| crystal | symmetry | method | result |
|---|---|---|---|
| La2Se3O12 | #15 | ML-r²SCAN | ε∞ 2.99 |
| InBe2LiBaSe5 | #26 | ML-HSE06 | ε∞ 5.62 |
| K2CO3 | P21/m | ML-r²SCAN | electronic dielectric permittivity εel (r2SCAN meta-GGA) 2.29 |
| HfRbKO3 | #15 | ML-r²SCAN | electronic dielectric permittivity εel (r2SCAN meta-GGA) 2.96 |
| Fe3SrCsO6 | #13 | ML-r2SCAN+U and HSE06 | ε∞ 3.58 |
| KCdAuS2 | P2/c | ML-r2SCAN and r2SCAN+rVV10 | ε∞ 4.91 |
| KH4C2IrO6 | #181 | ML-r²SCAN | ε∞ 2.74 |
| TcCaSiO5 | #14 | ML-r²SCAN | ε∞ 4.55 |
| NOAsF6 | #199 | ML-r²SCAN | electronic dielectric permittivity εel (r2SCAN meta-GGA) 2.15 |
| WGd2Pr3O9F3 | #18 | ML-r²SCAN | ε∞ 3.93 |
| ZrRb10As14O2Se2Cl2 | #1 | ML-r²SCAN | electronic dielectric permittivity εel (r2SCAN meta-GGA) 4.02 |
| Cd3Sr3Te4Se2 | #225 | ML-r2SCAN and r2SCAN+rVV10 | ε∞ 7.29 |
| SrZnTaN3 | Cc | ML-r²SCAN | electronic dielectric permittivity εel (r2SCAN meta-GGA) 5.57 |
| NbO5As | #9 | ML-r²SCAN | electronic dielectric permittivity εel (r2SCAN meta-GGA) 3.90 |
| RbCuO | I4/mmm | ML-r²SCAN | ε∞ 3.56 |
| PbTi2CaO6 | #146 | ML-r²SCAN | electronic dielectric permittivity εel (r2SCAN meta-GGA) 5.89 |
| AlZnCd2MgLiS6 | #1 | ML-r2SCAN and r2SCAN+rVV10 | ε∞ 4.66 |
| Ag2KSbS4 | #154 | ML-r²SCAN | electronic dielectric permittivity εel (r2SCAN meta-GGA) 5.90 |
| RbZnB3H12 | #146 | ML-HSE06 | ε∞ 2.24 |
| Rb3CrO6H6 | #167 | ML-HSE06, on the structure from r2SCAN+rVV10 | electronic contribution to the relative permittivity at the HSE06 level 2.52 |
| CrMnBaF7 | #15 | ML-HSE06 | ε∞ 2.39 |
| SrB2O4 | #56 | ML-r²SCAN | electronic dielectric permittivity εel (r2SCAN meta-GGA) 2.69 |
| ZnAg2RuSeS3 | #1 | ML-HSE06 | ε∞ 9.1 |
| Ag2MgPdO4 | R3c | ML-r²SCAN | electronic dielectric permittivity εel (r2SCAN meta-GGA) 9.3 |